Properties predicted by machine learning (not first-principles results).

Within ML-r²SCAN, melt-quenched amorphous ZnO-Ga<sub>2</sub>O<sub>3</sub>-In<sub>2</sub>O<sub>3</sub> (22.1 mol% Ga<sub>2</sub>O<sub>3</sub> and 20.7 mol% In<sub>2</sub>O<sub>3</sub>, balance ZnO) (remark: a learned potential made the glass) is found to have a zero-frequency dielectric constant of 13.5.

a-As45Ge28Se27 was studied in ML-r²SCAN (remark: a learned potential made the glass), where its zero-frequency dielectric constant equals 15.6.